Estimates for ideal, clean interfaces

ML-r2SCAN+rVV10 gives the TiC(100)/InGaAs2(001) [zincblende (100)] interface (remark: this method failed a lab check: work of separation) a W_sep of 1.03 J/m².